Machine-learning estimates for possibly hypothetical materials:

SmNd3O6 (R-3); ML-HSE06 (remark: 4f levels left out); estimated energy gap 5.45 eV
CaSc14AgBr24 (R-3); ML-HSE06; estimated energy gap 0.43 eV
ScZrN (P-6m2); ML-HSE06; estimated energy gap 0.00 eV
SrYMgTe3 (Cmcm); ML-HSE06; estimated energy gap 0.00 eV
C8H14N2O7S2 (P2/c); ML-HSE06; estimated energy gap 5.56 eV
BaAuO2 (P4/mmm); ML-HSE06; estimated energy gap 0.00 eV
BaSrZr2SeS5 (P21/m); ML-G0W0 with spin-orbit coupling; estimated energy gap 1.70 eV
Ba3SrHf3ZrSe12 (C2); ML-DD-r²SCANH with spin-orbit coupling; estimated energy gap 1.58 eV
LiLu2TlSe4 (I-4m2); ML-HSE06; estimated energy gap 1.62 eV
Na4LiInSb4 (Pnma); ML-HSE06; estimated energy gap 0.69 eV
CaPdMoO6 (P312); ML-HSE06; estimated energy gap 2.84 eV
PBe2Se4 (Imma); ML-HSE06; estimated energy gap 0.12 eV
Y2ThSiON4 (I4/mcm); ML-HSE06; estimated energy gap 3.07 eV
Ti6Al7 (P4/m); ML-HSE06; estimated energy gap 0.00 eV
Ca3InN3 (R-3); ML-DD-r²SCANH with spin-orbit coupling; estimated energy gap 2.05 eV
LiTl5P3C8O11 (P2/m); ML-HSE06; estimated energy gap 2.35 eV
AgGaSeS (Cc); ML-DD-r²SCANH with spin-orbit coupling; estimated energy gap 2.08 eV
Cu8Be15Ga8CsBi32 (P-4); ML-HSEsol; estimated energy gap 0.00 eV
Ca3Fe2SnO9 (P-3m1); ML-HSE06; estimated energy gap 0.00 eV
Al3Ga4Sb3Te6 (F222); ML-HSE06; estimated energy gap 1.29 eV
Li3La4CdSbO4Te3 (P-1); ML-HSE06; estimated energy gap 1.91 eV
SrTeF6 (P1); ML-HSE06; estimated energy gap 6.40 eV
Na12Mn12H4O27 (P2/c); ML-PBE0; estimated energy gap 3.32 eV
In2Hf3S6 (C2/m); ML-HSE06; estimated energy gap 0.00 eV
Na5WAsSe2S6 (P2); ML-HSE06; estimated energy gap 2.33 eV
KLi2TaS4 (I-42m); ML-HSE06+D3; estimated energy gap 3.45 eV
RbCuScCl6 (C2); ML-HSE06; estimated energy gap 2.90 eV
CsPtIrTe3 (C2/m); ML-HSE06; estimated energy gap 0.53 eV
Cs2SrCaI6 (Fm-3m); ML-HSE06; estimated energy gap 4.84 eV
Mg2TeS (P3m1); ML-G0W0 with spin-orbit coupling; estimated energy gap 3.15 eV
TlSbS2 (R-3); ML-HSE06; estimated energy gap 1.73 eV
Ag2Ga2TeSe3 (C2); ML-HSE06; estimated energy gap 1.36 eV